About these data: all values are estimated by a machine-learned model of the named method and are neither calculated nor measured. Some random noise has been added.

Question: For the first-neighbour pair formed by substitutional Ta and the Sn-on-Si substitution in Si, what is the binding energy (separated minus paired, all defects neutral) in ML-predicted HSE06? Answer: 1.1 eV.
For a system consisting of one Ru atom in an interstitial position with Sr on the Si sublattice as its nearest neighbour in silicon, the ML-predicted HSE06 binding energy (separated minus paired, all defects neutral) is about 3.0 eV.
Turning to one Au atom in place of a host Zn atom adjacent to a single P atom replacing O in wurtzite ZnO, the ML-predicted HSE06 pair binding energy (neutral charge states, negative if unbound) amounts to about 1.58 eV.
Checked the ML-predicted r2SCAN separation energy per unit area (after relaxation, impurity kept on the side that minimizes the energy) for a layer of Sn(100) on a substrate of SiC(11-20) (4H structure) with 0.17 ML of C sandwiched between them (remark: not checked against measurements) and got about 1.7 J/m².
The ML-predicted HSE06 neutral binding energy (referenced to the two isolated neutral defects, positive if pairing is favoured) for a pair of adjacent defects in ZnO comprising the Zn vacancy and a single Pt atom replacing Zn is 2.3 eV.
ML-predicted HSE06 defect-pair binding energy for the Se_Ge substitutional defect next to Al on the Si sublattice in SiGe (remark: all defects neutral): 2.2 eV.
[ML-predicted HSE06] The binding energy for As on the Ge sublattice with In occupying one Ge site as its nearest neighbour in Ge (Fd-3m) (remark: all defects neutral) is 1.5 eV.
According to ML-predicted r2SCAN+rVV10, the work of adhesion (energy per area to part the interface into relaxed surfaces, leaving the impurity where the energy is lower) for the Pd(111)-on-polar orthorhombic hafnia-type HfO2(210) interface carrying B at a coverage of 2/3 ML (remark: this method failed a lab check: a work of adhesion's change between two substrates) equals 2.0 J/m2.
The work of adhesion (energy per area to part the interface into relaxed surfaces, leaving the impurity where the energy is lower) obtained with ML-predicted r2SCAN for Mo(110) in contact with N-ended ε-Fe2N-type Ta2N(11-21) across an interface containing C at an areal density of 8.8 nm^-2 (remark: not checked against measurements) is 3.06 J/m2.
